Sc10Ge7 [P-31m], neutral Sc vacancy, Sc-rich
functional: ML-r²SCAN
defect formation energy: 2.10 eV